Neural-network predictions for materials that may not exist (not simulated directly)

Zn₄Cd₆Si₅Te₂₀ [P1, no. 1] was studied in ML-HSE06 hybrid DFT, where its birefringence equals 0.049. the barium neodymium iridium oxide Ba₃NdIrO₆ [Pm, no. 6] was studied in ML-r2SCAN meta-GGA, where its birefringence equals 0.137. Ga2SnO4 [Ama2] was studied in ML-r2SCAN meta-GGA, where its birefringence equals 0.094. Within ML-r2SCAN+rVV10 and HSE06, CsGe2Se3 [Cmcm] is found to have a birefringence of 0.592. Within ML-r2SCAN and HSE06, Se(IO₃)₂ [P2₁, no. 4] is found to have a birefringence of 0.330. the lanthanum manganese platinum oxide La₂MnPtO₆ [P2₁/c, no. 14] was studied in ML-r2SCAN+U and HSE06, where its birefringence equals 0.058. Within ML-HSE06 hybrid DFT, Ca₂ScSbO₆ [R-3, no. 148] is found to have a birefringence of 0.021. FeSBr [Pmmn, no. 59] was studied in ML-r2SCAN+rVV10 and HSE06, where its birefringence equals 1.117.